These calculated values have been blurred a little, so none is exact

At the approximate hybrid DFT (HSE06) level, Cd on Ga's site next to Zn on Ga's site in wurtzite GaN (space group P63mc) shows a binding energy of the complex for Cd$_{\mathrm{Ga}}$ (q = 0) + Zn$_{\mathrm{Ga}}$ (q = 0) → (Cd$_{\mathrm{Ga}}$–Zn$_{\mathrm{Ga}}$) (q = 0) (positive = bound) of 0.02 eV. At the approximate DFT (r2SCAN) level, La migration by the interstitial mechanism in HfO2 (space group Pca21) (polar orthorhombic, charge +3) (remark: In r2SCAN a form with the displaced host atom further from the guest, or the host further rearranged, lies up to 0.3 eV below the lowest compact form; The r2SCAN search in 96 sites also met a path whose top is at only about 2.9 eV) shows a migration energy along [0 0 1] of 2.69 eV. According to approximate hybrid DFT (HSE06), the complex formed by an oxygen vacancy and carbon replacing oxygen in ordered Hf$_{0.5}$Zr$_{0.5}$O$_{2}$ (space group Pc, #7) (ordered alloy structure) (remark: the host may rearrange around C_O(+4)) has a binding energy of the complex for Fermi level in the middle of the gap (positive = bound) of 0.59 eV.